# Properties predicted by machine learning for known or invented materials

We ran ML-r2SCAN on Cs2PO3F [Pnma] and found that its minimum lattice thermal conductivity is 0.46 W m-1 K-1.